Estimates, from a fitted model

For each compound: ML-estimated heat conductivity [W/(cm K)]; ML-estimated enthalpy of formation [eV/atom]; ML-estimated bulk modulus [gigapascals]
NaS6Ti2Tm | 0.0108 -1.7 48
CdSi0.97Sn0.03P2 | 0.109 -0.28 90
As4CsDyZn4 | 0.0124 -0.65 44
Mo2O6Pb | 0.0452 -1.8 90
B3O10Sr4Y | 0.0160 -3.3 79
CeRh4Sb12 | 0.0263 -0.47 90
NbCu3Se0.03S3.97 | 0.0392 -0.71 43
DyRbSe2 | 0.0215 -2.0 40
Ag3Bi3Se4Te6Zn4 | 0.00440 -0.34 38
SiTe | 0.0389 -0.15 32
RbScSiTe4 | 0.0081 -0.9 18
Sr2YbSb2 | 0.0137 -1.2 40
Ca3SnTe | 0.0122 -1.1 38
NiSbSm | 0.0280 -1.0 90
MnNa3P | 0.0238 -0.39 28
tetragonal ZnSnP0.16As1.84 (I-42d) | 0.0309 -0.25 63
Gd2H2Mo3O17S2 | 0.0211 -2.1 61
As2ErNa3 | 0.0188 -0.9 39
Cu2Fe2O13Si4 | 0.0485 -2.3 100
Br2Ga | 0.0210 -1.1 12
Ho2Se5Zr | 0.0113 -1.9 76
Al5Cl3GeO5 | 0.0379 -2.5 49
Mg0.28Sn0.72Se | 0.0081 -0.68 44
Na3PtS2SbSe2 | 0.0089 -0.8 31